Estimates, from a fitted model

For each compound: ML-estimated longitudinal acoustic velocity [km/s]; ML-estimated Debye temperature [kelvin]
Ca₀.₃Au₀.₇ is 3.13, 180
FeS₂H (space group No. 62) is 4.63, 290
Ag₂S₀.₉₇Se₀.₀₃ is 3.10, 150
Rh₃Ta₁₅Lu is 4.28, 250
YZr3Au12 is 3.63, 200
Zn₆Si₃Cl₄O₂₆ is 5.1, 390
CdLiAs is 4.24, 300
MoNiTi is 6.0, 390
Nb2As0.96CS0.04 is 6.7, 510
Ta2In3Cu3Te10 is 2.70, 160
Fe₂Rh is 5.5, 370
V₂Er₁₀Ho is 3.05, 180
Ni₃Mg₂Ge is 5.8, 420
GeSe₀.₉₄S₀.₀₆ is 3.27, 220
Fe₀.₈Mn₀.₂ is 5.6, 440
CrGeSe₃ (space group No. 148) is 3.41, 230
Ni4Sb4.3Sn7.7 is 4.10, 250
PtNbAu is 4.44, 280
Eu₀.₀₂La₁.₉₈O₃ is 5.3, 350
CuZrCr is 5.1, 340
La₂MnSe₄ is 3.90, 220
Mn₀.₃V₀.₇ is 6.3, 480
AlSiTe₃ is 3.13, 190
MgCdGe2P4 is 5.6, 370